Calculated results with some random noise added

hafnon, HfSiO4, S in interstitial configuration in the -2 charge state
functional: approximate r2SCAN
remark: In r2SCAN a form with the displaced host atom further from the guest, or the host further rearranged, lies up to 0.7 eV below the lowest compact form
activation energy for migration (along [0 0 1]): 0.42 eV

diamond, Sn_C substitutional defect immediately neighbouring the C vacancy
functional: approximate HSE06
binding energy of the neutral pair: 9.86 eV

monoclinic HfO2, Zr on Hf's site next to interstitial Li
functional: approximate HSE06
remark: some electrons of Zr_Hf–Li_i(0) may be the host's own
E_B (neutral): 0.08 eV

silicon, extra C atom between lattice sites next to substitutional Pt on the Si site
functional: approximate HSE06
remark: Pt_Si–C_i can rearrange into a lower defect
binding energy of the complex formed via Pt_Si(-1) + C_i(0) → Pt_Si–C_i(-1): 2.1 eV

quartz-type GeO2, K_int carrying total charge +1
functional: approximate HSE06
migration enthalpy (along [0 0 1]): 0.2 eV

rhombohedral perovskite LaAlO3, Mg on Al's site next to Si on Al's site
functional: approximate HSE06
stabilization energy of the pair in Mg_Al(-1) + Si_Al(+1) → Mg_Al–Si_Al(0): 0.39 eV

α-Al2O3, F_O-V_O complex
functional: approximate HSE06
pair binding energy at total charge +2: -0.64 eV

SnO, S substituting O and migrating via a O vacancy in charge state +2, tetragonal
functional: approximate r2SCAN
migration barrier (within the (0 0 1) plane): 0.97 eV

HfZrO4 [Pc], substitutional Sc on the Hf sublattice beside C at an O site, an ordered alloy
functional: approximate HSE06
CBM-referenced depth of ε(-1/-3): 1.58 eV

4H-SiC [P63mc], As_Si-C_i complex
functional: approximate HSE06
thermodynamic +1/0 level above the valence band: 1.89 eV

zinc-blende CdTe, one P atom in place of a host Te atom as a nearest neighbour of an extra H atom between lattice sites
functional: approximate HSE06
defect-pair binding energy for P_Te(-1) + H_i(+1) → P_Te–H_i(0): 1.47 eV

diamond-cubic Ge [Fd-3m], boron substituting for germanium beside boron replacing a germanium atom
functional: approximate HSE06
neutral binding energy: -0.57 eV

InGaZnO4 [P2/m], Sn_Ga substitutional defect with Zn at a site normally held by Ga as its nearest neighbour, an ordered alloy
functional: approximate HSE06
pair binding energy for a Fermi level at the valence band's top: -0.19 eV

orthorhombic Si2N2O, B on Si's site next to P on Si's site
functional: approximate HSE06
transition level above valence band (0/-2): 6.02 eV

TiO2, interstitially diffusing N in the -1 charge state, anatase
functional: approximate HSE06
energy barrier for diffusion (excluding formation) (within the (0 0 1) plane): 2.21 eV

wurtzite GaN [P63mc], Sc on Ga's site next to a vacancy of N
functional: approximate HSE06
0/-1 thermodynamic level (from VBM): 2.89 eV

bixbyite In2O3 [Ia-3], empty O lattice site and H at an interstitial site on neighbouring sites
functional: approximate HSE06
binding energy at E_F = mid-gap: -0.47 eV

W, Ni on W moving with a neighbouring V_W, bcc
functional: approximate r2SCAN
diffusion barrier (in all three dimensions): 2.1 eV

BN [F-43m], nearest-neighbor pair of a B vacancy and Mg at a B site
functional: approximate HSE06
remark: Mg_B–v_B(-4) may not be converged; Mg_B–v_B can rearrange into a lower defect
E(-3/-4) − E_VBM: 5.35 eV

CuAu-type InGaAs2, Si_Ga-Sn_In complex, an ordered alloy
functional: approximate HSE06
complex binding energy with E_F at mid-gap: -0.01 eV

fluorite CaF2, substitutional Y on the Ca site in the first coordination shell of a single Ca vacancy
functional: approximate HSE06
remark: the host may rearrange around Y_Ca–v_Ca(+1); the host may rearrange around v_Ca(0)
binding energy (positive if they attract) (Y_Ca(+1) + v_Ca(0) → Y_Ca–v_Ca(+1)): 0.61 eV

zinc-blende AlAs [F-43m], nearest-neighbour pair of substitutional Be on the Al site and one C atom in place of a host As atom
functional: approximate HSE06
position of the -1/-2 level above the VBM: 0.23 eV

α-quartz SiO2, N_O-H_i complex
functional: approximate HSE06
E_B (neutral): 5.15 eV

orthorhombic YF3, +1 state of the interstitial Na atom
functional: approximate r2SCAN
migration energy (along [0 1 0]): 1.06 eV